Estimates from a network trained on simulations

With ML-r2SCAN, we obtain for orthorhombic La2Pt3Si (Pmm2) a CIELAB lightness L* of 73.6.

Calculations on hexagonal Dy6NiTe2 (P-62m) with ML-r2SCAN+rVV10 yield a CIELAB lightness L* of 73.7.

Calculations on orthorhombic Be2ZnGaGe2 (Pmm2) with ML-r2SCAN yield a CIELAB lightness L* of 78.5.

With ML-r2SCAN, we obtain for hexagonal Y2Zn2MgCu (P-6m2) a CIELAB lightness L* of 77.8.

With ML-r2SCAN, we obtain for tetragonal V2GeCu (P4/mmm) a CIELAB lightness L* of 77.7.

Calculations on tetragonal SrMoTh3 (I4mm) with ML-r2SCAN yield a CIELAB lightness L* of 81.7.

With ML-r2SCAN, we obtain for rhombohedral BaCu2Al (R-3m) a CIELAB lightness L* of 82.3.

With ML-r2SCAN, we obtain for Zr6ZnCuO2 (Imma) a CIELAB lightness L* of 77.8.

With ML-r2SCAN+rVV10, we obtain for GaPtTe2 (Immm) a CIELAB lightness L* of 72.8.

Calculations on tetragonal Y5Nb8GaSi2Sn (I4/mcm) with ML-r2SCAN yield a CIELAB lightness L* of 77.9.

With ML-r2SCAN, we obtain for Mg3InAg3Sb4Rh5 (I4mm) a CIELAB lightness L* of 74.0.

With ML-r2SCAN, we obtain for hexagonal Mg2Sc12Ni3Pd4 (P-6m2) a CIELAB lightness L* of 75.6.

Calculations on monoclinic Te2TaIn (Cm) with ML-r2SCAN yield a CIELAB lightness L* of 70.4.

With ML-r2SCAN, we obtain for orthorhombic BaCo2In9 (Cmce) a CIELAB lightness L* of 83.5.

With ML-r2SCAN, we obtain for Ti6Ni17Si7 (I4mm) a CIELAB lightness L* of 79.9.

Calculations on Y5AgAl4 (P4/mmm) with ML-r2SCAN yield a CIELAB lightness L* of 81.4.

Calculations on tetragonal Co3RhAl4 (P4/mmm) with ML-r2SCAN yield a CIELAB lightness L* of 74.2.

With ML-r2SCAN, we obtain for tetragonal Ti2PtGa (P4/mmm) a CIELAB lightness L* of 76.3.

With ML-r2SCAN, we obtain for hexagonal Sc4C2BiSe (P-6m2) a CIELAB lightness L* of 71.2.

With ML-r2SCAN, we obtain for Ni2CoSb (P4/mmm) a CIELAB lightness L* of 80.4.

Calculations on cubic ScZnNiAl (F-43m) with ML-r2SCAN yield a CIELAB lightness L* of 72.6.

Calculations on tetragonal Ti2RbSi2 (P4/mbm) with ML-r2SCAN yield a CIELAB lightness L* of 72.0.

Calculations on orthorhombic Sr2PdAl (Amm2) with ML-r2SCAN yield a CIELAB lightness L* of 81.2.

With ML-r2SCAN, we obtain for orthorhombic Ti2PdZn (Cmcm) a CIELAB lightness L* of 78.4.